Learned estimates of DFT results (not simulated directly)

- P63/mcm Mn5Ge3(10-10) on R3m GeTe(11-20): ML-r²SCAN+rVV10 (remark: this method failed a lab check) ideal work of separation 1.43 J m⁻²
- Re (0001) (P6$_{3}$/mmc) on top of Cu (110) (Fm$\bar{3}$m), lattice match 4: ML-r²SCAN+rVV10 (remark: this method failed a lab check) ideal work of separation 3.90 J m⁻²
- Zr$_{5}$Al$_{3}$C (10$\bar{1}$0) (P6$_{3}$/mcm) on top of AgBr (111) (Fm$\bar{3}$m): ML-r²SCAN+rVV10 (remark: this method failed a lab check) ideal work of separation 1.92 J m⁻²
- ScAl$_{3}$ (100) (Pm$\bar{3}$m) on top of YNbO$_{4}$ (010) (C2/c): ML-r²SCAN+rVV10 (remark: this method failed a lab check) ideal work of separation 1.21 J m⁻²
- P-4m2 InGaP2(100) [zincblende (110)] on C2/m Al2O3(100): ML-r²SCAN+rVV10 (remark: this method failed a lab check) ideal work of separation 0.32 J m⁻²
- C (0001) (P6$_{3}$/mmc) on top of Gd$_{2}$O$_{3}$ (110) (Ia$\bar{3}$): ML-r²SCAN+rVV10 (remark: this method failed a lab check) ideal work of separation 0.39 J m⁻²
- NbAs (001) (I4$_{1}$md) on top of Ga$_{4}$GeO$_{8}$ (20$\bar{1}$) (C2/m): ML-r²SCAN+rVV10 (remark: this method failed a lab check) ideal work of separation 2.28 J m⁻²
- P6/mmm AlB2(10-11) on P-3m1 CaZn2P2(0001): ML-r²SCAN+rVV10 (remark: this method failed a lab check) ideal work of separation 1.06 J m⁻²